| Formula | Symmetry | Method | Result |
|---|---|---|---|
| Li$_{5}$Ac$_{5}$Ta$_{6}$Nb$_{4}$O$_{35}$ | P4 | ML-HSE06 | predicted band gap 4.1 eV |
| Al2VO4(AsO4) | I-4m2 | ML-r2SCAN | static dielectric constant 9 |